Calculated results with some random noise added

SiC, Ni(i) carrying total charge 0, 3C | approximate r2SCAN | hopping barrier for long-range diffusion (in all three dimensions): 1.97 eV